Estimates for ideal, clean interfaces

We ran estimated r2SCAN+rVV10 on cubic LuMg (110) deposited on tetragonal TiAl₃ (112) and found that its work of separation is 2.7 J/m².
When monoclinic Ni₃Sn₄ (001) deposited on rock-salt KF (100) is calculated with estimated r2SCAN+rVV10 (remark: this method failed a lab check: work of separation), the work of separation is 0.3 J/m².
We ran estimated r2SCAN+rVV10 on hexagonal Hf (101̄1) deposited on hexagonal SrAg₅ (0001) and found that its work of separation is 2.73 J/m².
When Ce (001) bonded to V₂C (111) is calculated with estimated r2SCAN+rVV10 (remark: this method has passed no lab check, and failed one on pairs that react), the work of separation is 3.2 J/m².